Estimated by a model fitted to DFT

According to estimated r²SCAN+rVV10, a film of palmierite-type Ba₃P₂O₈(0001) on hexagonal perovskite Ba₅Ta₄O₁₅(0001) has a work of interfacial separation of 1.4 J/m^2.
According to estimated r²SCAN+rVV10, I-43m Pd16S7(110) on P4/mbm Nb3Si2(111) has a work of interfacial separation of 3.79 J/m^2.
At the estimated r²SCAN+rVV10 level, R-3 SbI3(0001) on C2/m In2Ge2O7(010) shows a work of interfacial separation of 0.39 J/m^2.
According to estimated r²SCAN+rVV10, Pnma NaMgF3(010) on Pa-3 FeS2(100) has a work of interfacial separation of 0.62 J/m^2.
According to estimated r²SCAN+rVV10, a film of cubic BaO(100) on cubic SrZrO₃(100) has a work of interfacial separation of 0.9 J/m^2.
According to estimated r²SCAN+rVV10, TiN(001) on a VSi-terminated V₃Si(001) substrate (remark: this method has passed no lab check, and failed one on pairs that react) has a work of separation (WoS) of 2.56 J/m^2.
At the estimated r²SCAN+rVV10 level, a film of trigonal Ti₂O(0001) on orthorhombic Mg₂SiO₄(100) (remark: this method failed a lab check: work of separation) shows a work of interfacial separation of 1.48 J/m^2.
At the estimated r²SCAN+rVV10 level, P63/mmc Ti(10-11) on R-3c Ni3C(10-14) shows a work of interfacial separation of 5.67 J/m^2.